Surrogate-model predictions for real and hypothetical materials (not first-principles results).

When RhSrAlS4 (space group Imma) (calculated at 300 K) is calculated with ML-r2SCAN, the lattice contribution to thermal conductivity in the isotopically pure limit is 5 W m-1 K-1.

We ran ML-r2SCAN on Ni3Ge2Bi3O6F9 (space group P-1) and found that its static relative permittivity is 15.

We ran ML-r2SCAN+rVV10 on a-Si-K-Sn-O (cation ratio Si:K:Sn = 62:23:15) (remark: a learned potential made the glass) and found that its dens. is 2.8 g/cm3.

When CuBeRaRbH6 (space group P2_1/m) is calculated with ML-r2SCAN, the mh* is 1.7 m₀.

We ran ML-r2SCAN on Ga2Zr3Ca6Ge6O27 (space group Pna2_1) and found that its high-frequency dielectric constant is 3.4.

When AlZnSbTe (space group R3m) is calculated with ML-HSEsol, the static relative permittivity is 11.

When a-Zn-Zr-La-Sn-O (cation ratio Zn:Zr:La:Sn = 53:22:17:8) is calculated with ML-r2SCAN+rVV10 (remark: a learned potential made the glass), the elastic modulus is 101 GPa.

When a-Bi-Te-Nb-O (cation ratio Bi:Te:Nb = 58:28:14) is calculated with ML-r2SCAN+rVV10 (remark: a learned potential made the glass), the dens. is 7.2 g/cm3.

We ran ML-r2SCAN+rVV10 with HSE06 band edges on Co(0001) on Al2SiO5(101) (andalusite structure) and found that its n-type SBH is 2.9 eV.

We ran ML-HSE06 on the (100) face of ZnSe (space group Pnma) (from the bulk band edges) and found that its VBM depth below vacuum is 6.2 eV.

When In5P3Te3 (space group Cm) is calculated with ML-PBEsol, the B0 is 44 GPa.

When GaCoFe (space group I4mm) is calculated with ML-PBEsol + spin-orbit coupling, the bulk resistivity at room temperature is 10 micro-ohm cm.

We ran ML-r2SCAN+rVV10 with HSE06 band edges on arsenic substituting for phosphorus in ordered Sr0.5Ca0.5P (space group P-62m) (remark: further charges may be stable) and found that its (0/−) level relative to the valence band maximum is 1.0 eV.

When ML MoSi2N4 contacted by VN (100) is calculated with ML-r2SCAN+rVV10, the unrelaxed work of separation W_sep is 0.4 J/m^2.

When the (010) face of Sm2O5C (space group Pbcn) (from the bulk band edges) is calculated with ML-HSE06 (remark: 4f levels left out), the VBM depth below vacuum is 7.4 eV.

When a nitrogen-on-hydrogen antisite defect in C6H38B2MgN18 (space group R-3) is calculated with ML-HSE06 (remark: further charges may be stable), the (+/0) level relative to the valence band maximum is 1.0 eV.

When the interface of Al0.1875Ga0.8125As with GaSb, (110) orientation, at the in-plane lattice constant of InP is calculated with ML-HSE06 + spin-orbit coupling (remark: this method failed a lab check), the Ev(Al0.1875Ga0.8125As) - Ev(GaSb) is -0.9 eV.

When a TiP contact to AlN (10-10) is calculated with ML-r2SCAN with HSE06 band edges (remark: this method failed a lab check), the n-type SBH is 2.5 eV.

We ran ML-r2SCAN+rVV10 on orthorhombic Si2N2O (010) on top of orthorhombic AlInN2 (100) [wurtzite (11-20)] (remark: this method failed a lab check) and found that its W_sep is 3.1 J/m^2.

When Fe7ReTi8 (space group Pm-3m) is calculated with ML-r2SCAN, the B0 is 181 GPa.

When ZnK2I4 (space group P2_1) is calculated with ML-r2SCAN+rVV10, the average electron effective mass is 0.5 m₀.

When the (113) face of Al13C2 (space group P-1) is calculated with ML-r2SCAN, the E_ads(F) from r2SCAN is -2.0 eV.

We ran ML-r2SCAN with HSE06 band edges on magnesium substituting for bismuth in Bi2YGd3O9 (space group P-1) (remark: further charges may be stable) and found that its (0/−) level relative to the valence band maximum is 0.9 eV.

We ran ML-r2SCAN+rVV10 with HSE06 band edges on the cubic ZnS (110)/tetragonal SrO2 (001) interface and found that its Ev(ZnS) - Ev(SrO2) is 0.0 eV.